Surrogate-model predictions

Crystal & Method & Remark & Interface separation energy [J/m²] \\
\hline
HfH2 (112) [I4/mmm] covered by YB6 (110) [Pm-3m] & estimated r2SCAN+rVV10 & - & 2.81 \\
C2/m TaAs2(20-1) on I4/mcm BaTe2(112) & estimated r2SCAN+rVV10 & this method failed a lab check: work of separation & 1.01 \\
SrMg (111) [Pm-3m] covered by WC (10-11) [P-6m2] & estimated r2SCAN+rVV10 & - & 2.22 \\
MgAg (100) [Pm-3m] covered by WC (10-10) [P-6m2] & estimated r2SCAN+rVV10 & - & 2.92 \\